Machine-learned estimates follow: all values approximate what the named method would give, and none is a calculation or measurement. Some random noise has been added.

Within the estimated HSE06 approximation, the binding energy (positive if they attract) (between neutral defects) for the chlorine–iron complex (Clᵢ–Feᵢ) in α-SnO (#129) takes the value 0.22 eV.
What does estimated HSE06 give for the association energy for neutral defects (energy cost of separating the pair) of the rhenium-rhenium pair (Re(Ga)–Re(Ga)) in CuAu-I ordered InGaAs2 (P-4m2, compositionally ordered alloy)? about 0.1 eV.
Turning to the W_i–Ag_i pair in 2H-WSe2, the estimated HSE06 binding energy (isolated defects minus complex) for neutral defects amounts to 0.22 eV.
For an Ag-on-Si substitution neighboring a Li-on-Si substitution (Ag_Si–Li_Si) in zinc-blende silicon carbide, estimated HSE06 gives the binding energy (positive if they attract) (between neutral defects) as about 0.4 eV.
In the case of a chromium–chlorine defect pair (Cr_{B}–Cl_{i}) in zinc-blende boron nitride, the E_bind for neutral defects (isolated defects minus complex) from estimated HSE06 is about 1.3 eV.
